Neither calculated nor measured, every value below is a machine-learned model's estimate of what the named method would find. Some random noise has been added.

For Cu(111) on AlF3(01-12) (rhombohedral trifluoride structure) with 1/3 ML of Cl trapped beneath the film (remark: not checked against measurements), the relaxed work of separation (impurity left on the energetically preferred surface) at the ML-DFT-r2SCAN level of theory is 0.01 J/m2.
In the ML-DFT-HSE06 description of the chromium-beryllium pair (Cr_i–Be_Ti) in antiferrodistortive SrTiO3, the binding energy (positive if they attract) (between neutral defects) is 5.9 eV.
Result for the complex formed by interstitial Nb and interstitial Co in zincblende SiGe (long-range-ordered alloy), ML-DFT-HSE06 level, binding energy (positive if they attract) (between neutral defects): 1.2 eV.
Note on single-layer MoS2 containing As substituting for S and a single Ta adatom as nearest neighbours: neutral-state binding energy with ML-DFT-HSE06 is 0.2 eV.
Density functional theory with ML-DFT-r2SCAN puts the interface segregation energy (referenced to the dopant inside the semiconductor, negative if the best interface site attracts it) for a substitutional Te atom at the plane of contact between PdGa and Si(110) (remark: an idealized interface) at -2.5 eV.
ML-r²SCAN+rVV10 predicts the relaxed film-substrate work of separation for W-terminated WC(0001) (tungsten carbide structure) coated with Ag(111), with 9.8e14 atoms/cm² of O at the boundary (remark: this method has passed no lab check, and failed one on pairs that react) to be 0.8 J/m2.
In this work, the binding energy (positive if they attract) (between neutral defects) for a pair made of a zirconium interstitial and germanium-site nitrogen in zinc-blende Si0.5Ge0.5 (ordered alloy phase) at the ML-DFT-HSE06 level is about 2.41 eV.
If ML-DFT-HSE06 is used for interstitial Co next to interstitial Fe in ceria (CeO2) (Fm-3m), the resulting binding energy (positive if they attract) (between neutral defects) is 1.0 eV.
This section concerns the Pd interstitial at the junction of CuGa2 (relaxed from COD 1524302) and SiGe(001) (remark: an idealized interface), whose segregation energy (best interface site versus semiconductor bulk, negative values favour pile-up) in ML-DFT-r2SCAN is about -2.3 eV.
ML-DFT-HSE06 puts the binding energy Eb (neutral pair from neutral constituents, positive = bound) for interstitial nitrogen neighboring a substitutional scandium impurity at the germanium site in zinc-blende Si0.5Ge0.5 (ordered arrangement of the alloy atoms) at 2.3 eV.
With the ML-r²SCAN+rVV10 functional, the interfacial work of separation (both surfaces relaxed, impurity retained by the one that binds it more strongly) for the CuPd(110)/IrO2(100) (rutile structure) interface with 7.1 Zr atoms per square nanometre (remark: this method has passed no lab check, and failed one on pairs that react) works out to 2.1 J/m2.
Modelling an interstitial Na atom at the boundary between Ge(110) and a film of Pt (remark: an idealized interface) with ML-DFT-r2SCAN, one finds that the interfacial segregation energy (energy at the preferred interface site, taking the semiconductor interior as zero) is -0.96 eV.
For reference, the ML-DFT-HSE06 vacancy-dopant cluster binding energy (amount by which the neutral cluster lies below all its isolated neutral parts) for a vacancy decorated with one Te and three Zn on adjacent substitutional sites in silicon-I is 8.4 eV.
When substitutional Te at the boundary between Si(110) and a film of Hf5Ge3 (remark: an idealized interface) is treated with ML-DFT-r2SCAN, the segregation energy (final minus initial energy as the dopant leaves the semiconductor interior for the best interface site) is -2.4 eV.
For the association energy (neutral pair from neutral constituents, positive = bound) for the Na–F complex (Na_Hf–F_i) in monoclinic hafnium dioxide (P21/c), the ML-DFT-HSE06 value is 0.6 eV.
For reference, the ML-DFT-HSE06 pair binding energy for neutral defects (energy cost of separating the pair) for the Ti–Be complex (Ti_{Hf}–Be_{Si}) in zircon-type hafnium silicate is about 0.8 eV.
